- junction between K0.5Ag0.5Nb0.75Sb0.25O3 and YScO3, (001) orientation, at the in-plane lattice constant of SrTiO3: an ML model of a dielectric-dependent hybrid + SOC (remark: this method failed a lab check) hole barrier from K0.5Ag0.5Nb0.75Sb0.25O3 into YScO3 0.26 eV